| Crystal | Functional | Remark | ΦBn [eV] |
|---|---|---|---|
| CaAl2/AlSb(001) stack | ML-r²SCAN with HSE06 band edges | this method failed a lab check | 0.65 |
| La3In/Ga2AsSb(001) stack | ML-r²SCAN with HSE06 band edges | this method failed a lab check | -0.21 |
| YCu2/GaN(0001) stack | ML-r²SCAN with HSE06 band edges | this method failed a lab check | 0.97 |
| Co2Si/GaN(10-10) stack | ML-r²SCAN with HSE06 band edges | this method failed a lab check | 1.03 |
| HfNi2Si2 on ZnSe(001) | ML-r²SCAN with HSE06 band edges | this method failed a lab check | 1.20 |
| Ni2In3/InAs(110) stack | ML-r²SCAN with HSE06 band edges | this method failed a lab check | -0.34 |
| PdGa5/Ga2AsSb(001) stack | ML-r²SCAN with HSE06 band edges | this method failed a lab check | 0.21 |
| ScNiSi/AlN(000-1) stack | ML-r²SCAN with HSE06 band edges | this method failed a lab check | 2.08 |
| NbN on AlN(0001) | ML-r²SCAN with HSE06 band edges | this method failed a lab check | 3.19 |
| Zr5Ge3 on AlN(10-10) | ML-r²SCAN with HSE06 band edges | this method failed a lab check | 2.39 |
| TaAl3/InAlP2(001) stack | ML-r²SCAN with HSE06 band edges | this method failed a lab check | 0.88 |
| NbS/GaN(000-1) stack | ML-r²SCAN with HSE06 band edges | this method failed a lab check | 1.00 |